Surrogate-model predictions

Compound, Functional, Remark, Result
P6/mmm TiB2(10-12) on Pnnm FeAs2(101), ML-estimated r2SCAN+rVV10, this method failed a lab check: work of separation, ideal work of separation (W_sep) 3.1 J/m²
CaAg(010)/Mg(10-10) interface, ML-estimated r2SCAN+rVV10, -, ideal work of separation (W_sep) 1.15 J/m²
film of Ir(111) on MoN-ended MoN(11−20), ML-estimated r2SCAN+rVV10, "this method has passed no lab check, and failed one on pairs that react", separation work 4.18 J/m²
FeCo(110)/Ni3Sn4(001) interface, ML-estimated r2SCAN+rVV10, -, ideal work of separation (W_sep) 3.07 J/m²